Estimated by a model fitted to DFT

Within ML-predicted HSE06, N on C's site next to O on C's site in C (space group Fd-3m) is found to have a neutral-state association energy of 3.74 eV.